Estimated by a model fitted to DFT

ML-r2SCAN+rVV10 gives a V(100) [Im3̄m]/NaCl(100) [Fm3̄m] junction (remark: this method failed a lab check: work of separation) a W_sep of 0.3 J/m².